None of the values below was calculated or measured; each is a machine-learned estimate of what the named method would yield. Some random noise has been added.

Within the ML-predicted HSE06 approximation, the binding energy (neutral pair relative to its separate neutral parts, positive if bound) for the Si_Se substitutional defect adjacent to the O_i defect in bulk 2H-WSe2 takes the value 1.93 eV.
What does ML-predicted HSE06 give for the defect-defect binding energy of the As monovacancy and interstitial F on neighbouring sites in In0.5Ga0.5As, with In and Ga in alternate (001) planes (the real alloy is mostly random) (remark: all defects neutral)? 1.93 eV.
Estimated complex binding energy (sum of the two neutral formation energies minus that of the neutral pair) for a complex of an extra Pd atom between lattice sites and N on the O sublattice at nearest-neighbour separation in Cu2O (Pn-3m) (ML-predicted HSE06): 1.9 eV.
At the ML-predicted HSE06 level, the binding energy (drop in energy from two distant neutral defects to one neutral pair) for Sr substituting for Ti with Ti at an interstitial site as its nearest neighbour in TiO2 (I41/amd) is about 4.78 eV.
The ML-predicted HSE06 functional places the binding energy (neutral pair relative to its separate neutral parts, positive if bound) for zinc-blende ZnSe containing an extra C atom between lattice sites and Re substituting for Zn as nearest neighbours at 4.4 eV.
For As occupying one Te site immediately neighbouring interstitial Hf in zinc-blende CdTe, we find the ML-predicted HSE06 binding energy (drop in energy from two distant neutral defects to one neutral pair) to be 2.44 eV.
The ML-predicted HSE06 functional places the binding energy for an extra C atom on the monolayer paired with the H-on-S substitution at nearest-neighbour distance in monolayer MoS2 (remark: all defects neutral) at 2.9 eV.
Method: ML-predicted HSE06; property: pairing energy (isolated neutral defects minus neutral pair, positive if bound); structure: a defect pair in rock-salt MgO with Hf on the Mg sublattice next to the S-on-O substitution; value: 0.2 eV.
Method: ML-predicted HSE06; property: pairwise binding energy; structure: one As atom in place of a host O atom paired with the Zr_i defect at nearest-neighbour distance in SiO2 (P3221) (remark: all defects neutral); value: 4.9 eV.
Within the ML-predicted HSE06 approximation, the complex binding energy (sum of the two neutral formation energies minus that of the neutral pair) for one Na atom in an interstitial position directly beside interstitial F in zinc-blende ZnTe takes the value 2.02 eV.
Based on ML-predicted HSE06, the neutral binding energy (referenced to the two isolated neutral defects, positive if pairing is favoured) for the nearest-neighbour configuration of As at a site normally held by O and the Ti_i defect in HfSiO4 is estimated at 5.4 eV.
Method: ML-predicted HSE06; property: neutral-state binding energy; structure: the Si_P substitutional defect directly beside the Pd interstitial in GaP (F-43m); value: 2.1 eV.
